Estimates, from a fitted model

Columns: ML-estimated melting point [K]; ML-estimated volume per atom [Å^3]; ML-estimated enthalpy of formation [eV/atom]
Sr(PF6)F 669, 13.01, -3.35
La<sub>4</sub>N<sub>2</sub>Te<sub>2</sub>O 1835, 24.4, -2.22
HoNi4In 1544, 14.43, -0.43
LiAlS2 1498, 19.69, -1.50
PdRh<sub>3</sub> (No. 44) 1935, 13.97, 0.00
SmYO3 2478, 14.46, -3.87
CrO2.8Cl0.2 633, 15.38, -1.60
MgInIr<sub>6</sub> 1918, 14.92, -0.17